# Values estimated by a neural network for real and hypothetical materials (not first-principles results)

Formula & Space group & Case & Method & Remark & Result \\
\hline
TlK$_4$ClF$_{10}$ & P3$_2$21 & calculated at 300 K & ML-r²SCAN & - & isotope-pure lattice thermal conductivity (LTC) 0.66 W/mK \\
Cu$_3$Ge(001)/KAgO(110) stack & - & - & ML-r2SCAN+rVV10 with HSE06 band edges & this method failed a lab check & E$_c$ − E$_F$ at the interface 0.69 eV \\
C$_5$H$_3$BrCuNTe(100) surface & P2$_1$/c & from the bulk band edges & ML-r2SCAN+rVV10 & - & E$_{vac}$ − E$_{VBM}$ 4.26 eV \\
ScCuCsBr$_6$(1$\bar{3}$1) surface & P1 & - & ML-r²SCAN & - & E$_{vac}$ − E$_{VBM}$ 6.80 eV \\
Ga$_4$ScCaAs$_9$(010) surface & Cmc2$_1$ & - & ML-r2SCAN+rVV10 & - & E$_{vac}$ − E$_{VBM}$ 4.29 eV \\
film of Nd$_2$O$_2$S(0001) on BP(110) & - & - & ML-r2SCAN+rVV10 with HSE06 band edges & 4f levels left out & hole barrier from the film into the substrate -1.57 eV \\
Ge$_2$P$_2$Se$_5$ & P$\bar{3}$m1 & - & ML-r²SCAN & - & heat of formation -0.03 eV atom⁻¹ \\
IrKH$_2$Cl$_8$ & P$\bar{1}$ & - & ML-r2SCAN+rVV10 & - & conduction-band effective mass 10.0 m_0 \\
LiBa2CuS2 & Pmmn & - & ML-r2SCAN+rVV10 & - & predicted band-gap energy 0.62 eV \\
magnesium orthosilicate & P$\bar{3}$m1 & N$_{O}$ center & ML-HSE & further charges may be stable & acceptor level (0/−) above E$_v$ 2.67 eV \\
YAgSnS3 & C2/m & - & ML-r²SCAN & - & conduction-band effective mass 0.40 m_0 \\
film of AlGaAs$_2$(001) [zincblende (100)] on InGaN$_2$(010) [wurtzite (10-10)] & - & - & ML-r2SCAN+rVV10 with HSE06 band edges & - & hole barrier from the film into the substrate 0.84 eV \\
WSe$_2$ homobilayer (parent space group 160) & - & - & ML-r2SCAN+rVV10 & this method failed a lab check & work of separation 0.350 J/m^2 \\
film of PbBrF(001) on CaB$_2$O$_4$(001) & - & - & ML-r2SCAN+rVV10 with HSE06 band edges & - & hole barrier from the film into the substrate 0.08 eV \\
Ga$_6$Fe$_6$Sr & Immm & - & ML-r²SCAN & - & bulk modulus 106 GPa \\
film of KCl(100) on ThOSe(001) & - & - & ML-r2SCAN+rVV10 with HSE06 band edges & - & hole barrier from the film into the substrate -1.69 eV \\
Ni$_3$NbGd$_3$Te$_6$OF$_4$ & I4mm & - & ML-r²SCAN & - & ε$_{inf}$ 11.0 \\
CuAu(101)/BeO(10$\bar{1}$0) & - & - & ML-r2SCAN+rVV10 with HSE06 band edges & - & E$_c$ − E$_F$ at the interface 5.65 eV \\
Nb$_3$S$_4$(10$\bar{1}$0)/LiNbO$_3$(11$\bar{2}$0) interface & - & - & ML-r2SCAN+rVV10 & this method failed a lab check & work of separation 1.37 J/m^2 \\
CuLiO$_2$ & Cmcm & - & ML-r2SCAN+U & - & bulk modulus 76 GPa \\
Sr2In4Ga3Al & P-4m2 & - & ML-r²SCAN & - & plasma frequency 4.13 eV \\
TiCu$_2$Al contact on CdS(0001) & - & - & ML-r2SCAN with HSE06 band edges & this method failed a lab check & E$_c$ − E$_F$ at the interface -0.18 eV \\
film of IrF$_3$(10$\bar{1}$4) on Ba$_3$W$_2$O$_9$(01$\bar{1}$2) & - & - & ML-r2SCAN+rVV10 with HSE06 band edges & - & hole barrier from the film into the substrate 1.61 eV \\
Ta5In3 & I4/mcm & In and Ta on each other's sites, charge: 0 & ML-r²SCAN & - & energy cost of swapping two nearby atoms 1.23 eV \\
RbNd$_2$CuTe$_4$ & Cmcm, no. 63 & (130)-oriented surface & ML-r2SCAN+rVV10 & 4f levels left out & E$_{vac}$ − E$_{VBM}$ 4.48 eV \\
RhRu$_6$Zr$_4$Y$_4$La$_2$(01$\bar{1}$5) surface & R$\bar{3}$m & - & ML-r²SCAN & - & workfunction 3.15 eV \\
I41/amd YSi2(001) on I4/mmm Sr2ZnN2(001) & - & - & ML-r2SCAN+rVV10 & this method failed a lab check & work of separation 1.26 J/m^2 \\
Ta5V4TePbC7 & P-6m2 & - & ML-r²SCAN & - & modulus of rigidity 98 GPa \\
Sc5As4Se & Fmmm & - & ML-r²SCAN & - & bulk modulus 90 GPa \\
TbMg(110)/BaSrTi$_2$O$_6$(100) [perovskite (110)] stack & - & - & ML-r2SCAN+rVV10 with HSE06 band edges & this method failed a lab check; 4f levels left out & E$_c$ − E$_F$ at the interface 0.03 eV \\
SrMnGe4Te3P & Cm & Ge migration by the vacancy mechanism, path: the easiest & ML-r2SCAN on a learned potential's paths & - & migration energy 0.84 eV \\
Mo$_2$TlRbO$_8$ & P$\bar{3}$m1 & Mo–Rb exchange defect, charge: 0 & ML-r²SCAN & - & energy cost of swapping two nearby atoms 6.61 eV \\